Surrogate-model predictions

| Formula | Functional | Remark | Result |
|---|---|---|---|
| I4/mmm Y2BiO2(001) on Pm-3m RuAl(110) | surrogate r2SCAN+rVV10 | - | work of separation (WoS) 2.82 J m⁻² |
| Sr3BiN(100) (Pm-3m)/strontium molybdate (001) (I41/a) junction | surrogate r2SCAN+rVV10 | - | work of separation (WoS) 0.86 J m⁻² |
| nickel diantimonide (010) (Pnnm)/Ti2AlC(0001) (P63/mmc) junction | surrogate r2SCAN+rVV10 | - | work of separation (WoS) 2.98 J m⁻² |
| cerium(111) deposited on B-terminated vanadium diboride (0001) | surrogate r2SCAN+rVV10 | this method has passed no lab check, and failed one on pairs that react | interfacial cleavage energy 4.48 J m⁻² |